# Surrogate-model predictions

* LuTa3O9 (P21/m), interstitial H: ML-r2SCAN, against HSE06's band edges energy separation between the deepest defect level and the nearest band edge 0.52 eV